Properties predicted by machine learning for possibly hypothetical materials.

## NbSe2 (0001) (P6_3/mmc)/Ge (111) (Fd-3m)
ML-r2SCAN+rVV10 results
remark: this method failed a lab check
separation work: 1.0 J m⁻²

## NbAs (101) (I4_1md)/CaGa4O7 (100) (C2/c)
ML-r2SCAN+rVV10 results
remark: this method failed a lab check
separation work: 2.1 J m⁻²

## CuAlTe2 (110) (I-42d)/GeTe (11-20) (R3m)
ML-r2SCAN+rVV10 results
remark: this method failed a lab check
separation work: 0.7 J m⁻²

## SrBr2 (110) (P4/n)/ZnTe (110) (F-43m)
ML-r2SCAN+rVV10 results
remark: this method failed a lab check
separation work: 0.3 J m⁻²

## YN (100) (Fm-3m)/BaGeO3 (001) (P2_12_12_1)
ML-r2SCAN+rVV10 results
remark: this method failed a lab check
separation work: 0.7 J m⁻²

## Pm-3m KTaO3(110) on Fd-3m Ge(100), fit 2
ML-r2SCAN+rVV10 results
remark: this method failed a lab check
separation work: 0.9 J m⁻²

## Ta (110) (Im-3m)/Y2MoO6 (110) (C2/c)
ML-r2SCAN+rVV10 results
remark: this method failed a lab check
separation work: 2.6 J m⁻²

## PbTe (111) (Fm-3m)/La2Hf2O7 (110) (Fd-3m)
ML-r2SCAN+rVV10 results
remark: this method failed a lab check
separation work: 0.5 J m⁻²